Estimates, from a fitted model

For each compound: ML-estimated formation enthalpy [eV/atom]; ML-estimated volume per atom [Å³]
Th2Al0.92Ga0.08H3.9: -0.52, 13.96
USO5: -2.4, 14.90
Ba2O16Si5Th2: -3.5, 14.35